Estimated by a model fitted to DFT

Q: What does estimated r2SCAN+rVV10 give for Pd(001) on ZnO(11−20) (wurtzite structure) (remark: this method failed a lab check: a work of adhesion's change between two substrates)?
A: The ideal work of separation (W_sep) is 1.5 J/m2.

Q: What does estimated r2SCAN+rVV10 give for Na(100)/ZnP2(001) (remark: this method failed a lab check: work of separation)?
A: The separation work is 0.8 J/m2.

Task: estimate the estimated r2SCAN+rVV10 result for Ni(100)/GaAs(110) (remark: this method failed a lab check: work of separation).
Answer: separation work 2.7 J/m2

Q: What does estimated r2SCAN+rVV10 give for Sb(0001)/NaI(100) (remark: this method failed a lab check: work of separation)?
A: The separation work is 0.2 J/m2.

Task: estimate the estimated r2SCAN+rVV10 result for CsS(011)/MgBe2N2(10-11).
Answer: separation work 0.3 J/m2

Q: What does estimated r2SCAN+rVV10 give for Co2Si(101)/NbSi2(0001)?
A: The separation work is 4.7 J/m2.

Task: estimate the estimated r2SCAN+rVV10 result for Sb(0001)/HoHg(100).
Answer: separation work 1.9 J/m2

Q: What does estimated r2SCAN+rVV10 give for Co2MnSn(111)/TaB(111)?
A: The separation work is 4.8 J/m2.

Q: What does estimated r2SCAN+rVV10 give for CuGaSe2(101)/Ba2ZnSb2(110)?
A: The separation work is 0.7 J/m2.

Q: What does estimated r2SCAN+rVV10 give for Tl(0001)/Ni2B(101) (remark: this method has passed no lab check, and failed one on pairs that react)?
A: The ideal work of separation (W_sep) is 2.1 J/m2.

Q: What does estimated r2SCAN+rVV10 give for NiAl(110)/Ti-terminated Ti2AlN(0001) (remark: this method has passed no lab check, and failed one on pairs that react)?
A: The ideal work of separation (W_sep) is 4.5 J/m2.

Task: estimate the estimated r2SCAN+rVV10 result for TaRu(111)/MgO(100) (remark: this method failed a lab check: work of separation).
Answer: separation work 1.3 J/m2

Q: What does estimated r2SCAN+rVV10 give for CuAu(110)/BaTe2(112) (remark: this method failed a lab check: work of separation)?
A: The separation work is 1.2 J/m2.

Q: What does estimated r2SCAN+rVV10 give for Cmcm HfTe5(010) on Im-3m Nb(111)?
A: The separation work is 2.1 J/m2.

Task: estimate the estimated r2SCAN+rVV10 result for Pnma PbCl2(100) on Fm-3m HfO2(111).
Answer: separation work 0.4 J/m2

Task: estimate the estimated r2SCAN+rVV10 result for YGa2(10-11)/MgSiAs2(110) (remark: this method failed a lab check: work of separation).
Answer: separation work 1.4 J/m2

Q: What does estimated r2SCAN+rVV10 give for NbB2(10-11)/Ti3AlC2(0001)?
A: The separation work is 4.3 J/m2.

Task: estimate the estimated r2SCAN+rVV10 result for Nb(110)/Ta2B(001).
Answer: separation work 5 J/m2

Task: estimate the estimated r2SCAN+rVV10 result for Os(0001) on ZnAl2O4(001) (spinel structure) (remark: this method failed a lab check: a work of adhesion's change between two substrates).
Answer: ideal work of separation (W_sep) 1.1 J/m2

Q: What does estimated r2SCAN+rVV10 give for Sr2Ru3O10(10-1)/SrSnO3(010) (remark: this method failed a lab check: work of separation)?
A: The separation work is 1.9 J/m2.

Q: What does estimated r2SCAN+rVV10 give for Pnma Ni2Ge(100) on I4/mmm Bi2O2Se(103) (remark: this method failed a lab check: work of separation)?
A: The separation work is 1.3 J/m2.

Q: What does estimated r2SCAN+rVV10 give for Pt2Te3(0001)/Ni2B(110)?
A: The separation work is 2.1 J/m2.

Q: What does estimated r2SCAN+rVV10 give for Sc3InN(110)/ScAuSn(100) (remark: this method failed a lab check: work of separation)?
A: The separation work is 2.2 J/m2.

Task: estimate the estimated r2SCAN+rVV10 result for Os(0001) on SrO(001) (rock salt structure) (remark: this method failed a lab check: a work of adhesion's change between two substrates).
Answer: ideal work of separation (W_sep) 1 J/m2

Q: What does estimated r2SCAN+rVV10 give for Cr3C(010)/Cd(0001)?
A: The separation work is 2.9 J/m2.

Q: What does estimated r2SCAN+rVV10 give for Ta2C(0001)/Os(0001)?
A: The separation work is 6.3 J/m2.

Q: What does estimated r2SCAN+rVV10 give for Na3As(0001)/Rb2P3(111)?
A: The separation work is 0.3 J/m2.

Q: What does estimated r2SCAN+rVV10 give for Pnma TiB(101) on P-3m1 SrMg2As2(0001) (remark: this method failed a lab check: work of separation)?
A: The separation work is 2 J/m2.

Task: estimate the estimated r2SCAN+rVV10 result for TaAs2(20-1)/YSe(100).
Answer: separation work 2.1 J/m2

Q: What does estimated r2SCAN+rVV10 give for YCo5(10-10)/TiIr3(100)?
A: The separation work is 5.1 J/m2.

Q: What does estimated r2SCAN+rVV10 give for C2/m Nb2Se(100) on P63/mmc Nb2AlC(10-10)?
A: The separation work is 1.8 J/m2.

Q: What does estimated r2SCAN+rVV10 give for Ni(111)/PbO(001) (remark: this method failed a lab check: a work of adhesion's change between two substrates)?
A: The ideal work of separation (W_sep) is 1.1 J/m2.